Machine-learning estimates for known or invented materials (not simulated directly)

| Compound | Symmetry | Theory | Remark | Result |
|---|---|---|---|---|
| B2S3 | P21/c | ML-r2SCAN+rVV10 | - | shear elastic modulus 10.8 GPa |
| WSi2(110)–1L-MoTe2 interface | - | ML-r2SCAN+rVV10 | - | unrelaxed work of adhesion 0.99 J/m^2 |
| Al2O14Sb3TaTi | P-1, no. 2 | ML-r2SCAN0 | - | electronic part of the relative permittivity (ε_el) 4.23 |
| Rh3Ti/a-HfO2 | - | ML-r²SCAN | a learned potential made the glass; this method failed a lab check | effective gate work function φ_m,eff 4.39 eV |